Output of a DFT surrogate for possibly hypothetical materials.

[ML-HSE06+SOC] GaSb/MgSSe (Se fraction 0.125) interface, strained to InP (001) (remark: this method failed a lab check): valence band offset ΔEv (positive if lower in MgS0.875Se0.125) = 2.5 eV
[ML-HSE06+SOC] Hg0.3125Mg0.6875S0.625Te0.375/InAlSb (In fraction 0.4375) interface, strained to GaSb (001) (remark: this method failed a lab check): valence band offset ΔEv (positive if lower in In0.4375Al0.5625Sb) = -1.3 eV
[ML-HSE06+SOC] InGaAs (In fraction 0.75)/ZnCdS (Zn fraction 0.3125) interface, strained to InP (001) (remark: this method failed a lab check): valence band offset ΔEv (positive if lower in Zn0.3125Cd0.6875S) = 1.3 eV
[ML-HSE06+SOC] InAlP (In fraction 0.25)/ZnS0.25Se0.5625Te0.1875 interface, strained to InP (110) (remark: this method failed a lab check): valence band offset ΔEv (positive if lower in ZnS0.25Se0.5625Te0.1875) = 0.0 eV
[ML-HSE06+SOC] In0.1875Al0.8125As0.4375Sb0.5625/GaSb interface, strained to InP (110) (remark: this method failed a lab check): valence band offset ΔEv (positive if lower in GaSb) = -0.7 eV
[ML-HSE06+SOC] SiSn (Sn fraction 0.125)/SiSn (Sn fraction 0.0625) interface, strained to Si0.625Ge0.375 (001) (remark: this method failed a lab check): valence band offset ΔEv (positive if lower in Si0.9375Sn0.0625) = 0.2 eV
[ML-HSE06+SOC] InGaAs (In fraction 0.6875)/In0.5625Al0.4375As0.875P0.125 interface, strained to In0.5Al0.5As (001) (remark: this method failed a lab check): valence band offset ΔEv (positive if lower in In0.5625Al0.4375As0.875P0.125) = 0.3 eV
[ML-HSE06+SOC] AlAsP (P fraction 0.6875)/AlGaP (Al fraction 0.5) interface, strained to Al0.25Ga0.75P (001) (remark: this method failed a lab check): valence band offset ΔEv (positive if lower in Al0.5Ga0.5P) = 0.0 eV
[ML-HSE06+SOC] Al0.5625Ga0.4375P0.25Sb0.75/In0.0625Al0.75Ga0.1875As on InP(001) (remark: this method failed a lab check): valence band offset ΔEv (positive if lower in In0.0625Al0.75Ga0.1875As) = 0.6 eV
[ML-HSE06+SOC] InAlAs (In fraction 0.875)/In0.4375Ga0.5625As0.8125P0.1875 interface, strained to GaAs (001) (remark: this method failed a lab check): valence band offset ΔEv (positive if lower in In0.4375Ga0.5625As0.8125P0.1875) = 0.2 eV
[ML-HSE06+SOC] In0.3125Al0.3125Ga0.375N/ZnO interface, strained to GaN (0001) (remark: this method failed a lab check): valence band offset ΔEv (positive if lower in ZnO) = 0.0 eV
[ML-HSE06+SOC] AlGaAs (Al fraction 0.4375)/In0.1875Al0.3125Ga0.5As interface, strained to AlP (001) (remark: this method failed a lab check): valence band offset ΔEv (positive if lower in In0.1875Al0.3125Ga0.5As) = -0.2 eV
[ML-HSE06+SOC] InGaAs (In fraction 0.1875)/ZnSe interface, strained to InP (001) (remark: this method failed a lab check): valence band offset ΔEv (positive if lower in ZnSe) = 0.8 eV
[ML-HSE06+SOC] In0.5Ga0.5Sb/In0.625Ga0.375As0.625P0.375 on GaSb(001) (remark: this method failed a lab check): valence band offset ΔEv (positive if lower in In0.625Ga0.375As0.625P0.375) = 0.7 eV
[ML-HSE06+SOC] SiGe (Ge fraction 0.40625)/SiGe (Ge fraction 0.34375) interface, strained to Si (001) (remark: this method failed a lab check): valence band offset ΔEv (positive if lower in Si0.65625Ge0.34375) = 0.1 eV
[ML-HSE06+SOC] InGaSb (In fraction 0.3125)/AlSb interface, strained to GaSb (110) (remark: this method failed a lab check): valence band offset ΔEv (positive if lower in AlSb) = 0.6 eV
[ML-HSE06+SOC] GaAsP (P fraction 0.3125)/InAlAs (In fraction 0.3125) interface, strained to GaAs0.8125P0.1875 (001) (remark: this method failed a lab check): valence band offset ΔEv (positive if lower in In0.3125Al0.6875As) = 0.1 eV
[ML-HSE06+SOC] Al0.0625Ga0.9375As0.375P0.625/InGaAs (In fraction 0.125) interface, strained to Ge0.9375Sn0.0625 (001) (remark: this method failed a lab check): valence band offset ΔEv (positive if lower in In0.125Ga0.875As) = -0.1 eV
[ML-HSE06+SOC] InGaSb (In fraction 0.3125)/AlAsSb (Sb fraction 0.625) interface, strained to AlSb (001) (remark: this method failed a lab check): valence band offset ΔEv (positive if lower in AlAs0.375Sb0.625) = 0.6 eV
[ML-HSE06+SOC] GaAsSb (Sb fraction 0.625)/GaAsSb (Sb fraction 0.4375) interface, strained to InAs0.5625Sb0.4375 (001) (remark: this method failed a lab check): valence band offset ΔEv (positive if lower in GaAs0.5625Sb0.4375) = 0.0 eV
[ML-HSE06+SOC] ZnO/In0.125Al0.875N on ZnO(0001) (remark: this method failed a lab check): valence band offset ΔEv (positive if lower in In0.125Al0.875N) = 0.4 eV
[ML-HSE06+SOC] Hg0.125Cd0.875S0.125Te0.875/InAlSb (In fraction 0.5) interface, strained to CdTe (110) (remark: this method failed a lab check): valence band offset ΔEv (positive if lower in In0.5Al0.5Sb) = -0.6 eV
[ML-HSE06+SOC] In0.0625Ga0.9375As0.8125Sb0.1875/In0.25Al0.375Ga0.375P interface, strained to GaP (001) (remark: this method failed a lab check): valence band offset ΔEv (positive if lower in In0.25Al0.375Ga0.375P) = 1.2 eV
[ML-HSE06+SOC] InAsP (P fraction 0.625)/Zn0.25Cd0.1875Mg0.5625S0.375Se0.625 interface, strained to InP (001) (remark: this method failed a lab check): valence band offset ΔEv (positive if lower in Zn0.25Cd0.1875Mg0.5625S0.375Se0.625) = 1.2 eV
[ML-HSE06+SOC] Al0.5625Ga0.4375As0.1875Sb0.8125/AlN interface, strained to GaSb (001) (remark: this method failed a lab check): valence band offset ΔEv (positive if lower in AlN) = 1.6 eV
[ML-HSE06+SOC] ZnSTe (Te fraction 0.8125)/In0.875Al0.125As0.625Sb0.375 interface, strained to InP (001) (remark: this method failed a lab check): valence band offset ΔEv (positive if lower in In0.875Al0.125As0.625Sb0.375) = -0.6 eV
[ML-HSE06+SOC] Zn0.9375Cd0.0625S0.375Te0.625/In0.25Al0.125Ga0.625As0.5Sb0.5 interface, strained to InP (001) (remark: this method failed a lab check): valence band offset ΔEv (positive if lower in In0.25Al0.125Ga0.625As0.5Sb0.5) = -0.7 eV
[ML-HSE06+SOC] AlAs0.0625Sb0.9375/ZnTe on InAs(110) (remark: this method failed a lab check): valence band offset ΔEv (positive if lower in ZnTe) = 0.4 eV
[ML-HSE06+SOC] InGaAs (In fraction 0.125)/InP interface, strained to GaAs (001) (remark: this method failed a lab check): valence band offset ΔEv (positive if lower in InP) = 0.3 eV
[ML-HSE06+SOC] InAsP (P fraction 0.375)/SiSn (Sn fraction 0.125) interface, strained to GaAs (001) (remark: this method failed a lab check): valence band offset ΔEv (positive if lower in Si0.875Sn0.125) = 0.1 eV
[ML-HSE06+SOC] InAs/In0.625Al0.375As0.5Sb0.5 on InP(001) (remark: this method failed a lab check): valence band offset ΔEv (positive if lower in In0.625Al0.375As0.5Sb0.5) = -0.3 eV
[ML-HSE06+SOC] AlGaAs (Al fraction 0.4375)/InAlP (In fraction 0.75) interface, strained to InP (001) (remark: this method failed a lab check): valence band offset ΔEv (positive if lower in In0.75Al0.25P) = 0.4 eV